# Output of a DFT surrogate for real and hypothetical materials (not simulated directly)

| Crystal | Space group | System | Theory | Remark | Transition level ε(0/+) measured from the VBM [eV] |
|---|---|---|---|---|---|
| AlVO$_4$ | P2/c | vanadium-on-aluminum antisite defect | ML-HSE06 | further charges may be stable | 1.96 |
| PrMoO$_4$Cl | P2$_1$/c | chlorine vacancy | ML-r2SCAN with HSE06 band edges | further charges may be stable; 4f levels left out | 3.06 |
| orthorhombic Ca$_2$Sn | - | antimony substitutional on tin | ML-DD-RSH-CAM | further charges may be stable | 0.37 |
| BaAgInTe$_2$ | Cmm2 | tin substitutional on indium | ML-r2SCAN+rVV10 with HSE06 band edges | further charges may be stable | 0.65 |
| lutetium iron garnet (Lu$_3$Fe$_5$O$_{12}$) | - | lutetium self-interstitial | ML-HSE06 | further charges may be stable | 3.41 |
| AgMg2InSe4 | I-42m | F on Se's site | ML-DD-RSH-CAM | further charges may be stable | 2.11 |
| MnZnAl$_3$Sb$_3$Te$_2$ | R3m | tellurium-on-aluminum antisite defect | ML-r2SCAN with HSE06 band edges | further charges may be stable | 0.68 |
| BeMgSn2As4 | I-4 | As vacancy | ML-HSE06 | further charges may be stable | 0.26 |
| GeS$_2$ | I-42d | chlorine substitutional on sulfur | ML-r2SCAN with HSE06 band edges | further charges may be stable | 2.09 |
| MgZn3Se4 | P-43m | Cr on Mg's site | ML-r2SCAN with HSE06 band edges | further charges may be stable | 0.92 |
| MgWO$_4$ | P2/c | iron substitutional on magnesium | ML-r2SCAN with HSE06 band edges | further charges may be stable | 3.11 |
| Ge(SeO$_3$)$_2$ | P2$_1$/c | hydrogen interstitial | ML-HSE06 | further charges may be stable | 3.33 |